Rough figures, taken from calculations and perturbed at random.

With exchange and correlation described by approximate r2SCAN+rVV10 with HSE06 band edges, the valence offset (film less substrate) for a tetragonal AgGaTe2(110)/rhombohedral CuAlO2(01-12) heterostructure is 1.39 eV.
Turning to a monoclinic Ag2SiS3(001)/cubic BAs(100) heterostructure, the approximate r2SCAN+rVV10 with HSE06 band edges valence offset (film less substrate) amounts to -1.94 eV.
At the approximate HSE06 level, the segregation energy (from the interior of Si) for substitutional B on Ge or Si sites at the Si0.5Ge0.5/Si(111) interface (1.95×10¹⁴ cm⁻²) (remark: the alloy is an ordered stand-in) is -0.20 eV.
Density functional theory with approximate HSE06 + SOC puts the shift of the electron barrier for P_Si at the a-Ti0.50(Si,Ge)0.50/Si0.5Ge0.5 contact (sample 12, plane 2, site 2, neighbours: 2 Ge, 2 Si) at -0.73 eV.
If approximate r²SCAN is used for Tc solute in Ni at 650 K, the resulting free energy of segregation to grain boundaries is -0.24 eV.
For the migration barrier (along [0 0 1]) of Ti_i migration in rutile germanium(IV) oxide (q = +4) (remark: In r2SCAN a form with the displaced host atom further from the guest, or the host further rearranged, lies up to 0.3 eV below the lowest compact form), approximate r²SCAN yields 0.80 eV.
The approximate r²SCAN functional places the segregation energy per defect for a (20-23) grain boundary in Ru with C in hole 2 and S for its tight atom at -1.38 eV.
In this work, the electron barrier from the first layer into the second for the CdSe/Mg0.5Cd0.5Se heterojunction, coherently strained to (001)-oriented GaSb at the approximate HSE06 + SOC level is about 0.42 eV.
If you need the metastable transition level above valence band (+1/0) for an oxygen–silicon divacancy (V_O–V_Si) in α-quartz silicon(IV) oxide, approximate HSE06 gives about 0.7 eV.
For MgEr on ZnO(0001) (remark: this method failed its lab check; 4f levels left out), we find the approximate r2SCAN with HSE06 band edges hole barrier to be 2.14 eV.
Result for a tetragonal SnO2(110)/hexagonal Ca5P3O12F(11-20) heterostructure, approximate r2SCAN+rVV10 with HSE06 band edges level, valence offset (film less substrate): 0.23 eV.
